These calculated values have been blurred a little, so none is exact

{"compound": "zinc-blende GaP", "system": "Te_P-Te_P pair", "method": "approximate HSE06", "remark": "the host may rearrange around Te_P–Te_P(0)", "transition level above valence band (+2/0) [eV]": 1.86}
{"compound": "rutile SnO2", "system": "1NN complex of one N atom in place of a host O atom with the O vacancy", "method": "approximate HSE06", "remark": "at or just beyond a band edge in HSE06", "E(+1/-1) − E_VBM [eV]": 2.59}
{"compound": "zinc-blende ZnSe", "space_group": "F-43m", "system": "lithium atom occupying a zinc site next to nitrogen on the selenium site", "method": "approximate HSE06", "transition level for -1/-2 relative to the VBM [eV]": 1.35}
{"compound": "monoclinic ZrO2", "space_group": "P21/c", "system": "N_O-Sr_Zr pair", "method": "approximate HSE06", "transition level above valence band (+3/+2) [eV]": 1.14}
{"compound": "2H-WS2", "system": "1NN complex of a vacant W site with the W monovacancy", "method": "approximate HSE06", "remark": "the host may rearrange around v_W–v_W(-1)", "transition level above valence band (0/-1) [eV]": 0.34}
{"compound": "HfZrO4", "space_group": "Pc", "system": "nearest-neighbor pair of Sc replacing a Hf atom and a La_Hf substitution, an ordered alloy", "method": "approximate HSE06", "remark": "the host may rearrange around La_Hf–Sc_Hf(+2); the host may rearrange around La_Hf–Sc_Hf(+1)", "+2/+1 level, VBM-referenced [eV]": 0.67}
{"compound": "wurtzite GaN", "system": "O substituting for N with the Mn_Ga substitutional defect as its nearest neighbour", "method": "approximate HSE06", "(+2/+1) level measured from the valence band maximum [eV]": 0.05}
{"compound": "wurtzite AlN", "system": "carbon atom occupying a nitrogen site next to a gallium atom occupying an aluminum site", "method": "approximate HSE06", "energy of the +1/0 transition above the valence band top [eV]": 0.79}
{"compound": "ferroelectric orthorhombic HfO2", "system": "Al_Hf-V_O pair", "method": "approximate HSE06", "-1/-3 level relative to the VBM [eV]": 5.5}
{"compound": "C", "space_group": "Fd-3m", "system": "Mg on C's site", "method": "approximate HSE06", "+1/0 ionization level above the VBM [eV]": 1.37}
{"compound": "2H-MoS2", "system": "O_S-V_S complex", "method": "approximate HSE06", "energy of the 0/-1 transition above the valence band top [eV]": 0.93}
{"compound": "2H-WSe2", "space_group": "P63/mmc", "system": "O on Se's site next to a vacancy of W", "method": "approximate HSE06", "E(-2/-3) − E_VBM [eV]": 1.23}
{"compound": "rhombohedral LaAlO3", "system": "Ca replacing a La atom", "method": "approximate HSE06", "transition level for 0/-1 relative to the VBM [eV]": 0.54}
{"compound": "4H-SiC", "space_group": "P63mc", "system": "P on Si's site next to vanadium (V, which isn't a vacancy) on Si's site", "method": "approximate HSE06", "remark": "at or just beyond a band edge in HSE06", "charge-state transition level (0/-) referenced to the VBM [eV]": 3.08}
{"compound": "alpha-Al2O3", "system": "Ca_Al-Zn_Al pair", "method": "approximate HSE06", "transition level above valence band (0/-1) [eV]": 1.37}
{"compound": "monoclinic Ga2O3", "system": "Be on Ga's site next to Ti on Ga's site", "method": "approximate HSE06", "remark": "the host may rearrange around Be_Ga–Ti_Ga(+2)", "position of the +2/+1 level above the VBM [eV]": 0.19}